{"compound": "monolayer WSi2N4 on TaC(100)", "method": "ML-r²SCAN+rVV10", "work of separation without relaxation [J/m²]": 0.44}